Neural-network predictions (not simulated directly).

With ML-HSE06 on a learned potential's paths, we obtain for oxygen diffusion via vacancies in monoclinic MgV3O(PO4)3 (No. 11) (ion charge: -2, path: the easiest) an activation barrier for hopping of 0.75 eV. With ML-r2SCAN on a learned potential's paths, we obtain for yttrium diffusion via vacancies in triclinic Y4Hf3O12 (No. 2) (ion charge: 3, path: the easiest) an activation barrier for hopping of 2.83 eV.